# ML estimates for materials that may not exist

| formula | space group | case | method | remark | result |
|---|---|---|---|---|---|
| Zr5Ge4 | No. 92 | - | ML-DFT (r2SCAN) | - | plasma frequency 2.0 eV |
| ZnSe0.875Te0.125/In0.5625Al0.0625Ga0.375As on AlAs(001) | - | - | ML-HSE06 + SOC | this method failed a lab check | hole barrier from the first layer into the second -0.8 eV |
| YS2H | No. 11 | iron on the yttrium site, under the most favorable growth conditions for the defect | ML-r2SCAN with HSE06 band edges | further charges may be stable | formation energy with Fermi level in mid gap 1.4 eV |
| Na4Mo5O17 | P-1 | - | ML-DFT (r2SCAN) | - | hole mass 12 m_e |
| cubic CaS(100) grown on trigonal CaCd2Sb2(0001) | - | - | ML-r2SCAN+rVV10 with HSE06 band edges | - | valence offset (film less substrate) -2.3 eV |
| HfGa3 on top of AlGaSb2(001) | - | - | ML-DFT (r2SCAN) | - | interface energy 1.0 J/m² |
| SnCaTeO6 | No. 149 | - | ML-hybrid DFT (HSE06) | - | predicted band gap 4.6 eV |
| BeAl2Ta2O9 | R-3c | - | ML-DFT (r2SCAN) | - | hole mass 2.3 m_e |
| Ni2ZrZn | I4/mmm | (101) surface | ML-DFT (r2SCAN) | - | work function 4.4 eV |
| P213 ZrOS(110) on I4/mmm Ba3In2O6(001) | - | - | ML-r2SCAN+rVV10 with HSE06 band edges | - | valence offset (film less substrate) 0.6 eV |
| Ga6Zr3As2O19 | No. 146 | - | ML-GW (G0W0@r2SCAN) | - | predicted band gap 5.3 eV |
| K2Ba2Te3Pb2S2 | No. 174 | - | ML-r2SCAN+rVV10 | - | shear modulus 17 GPa |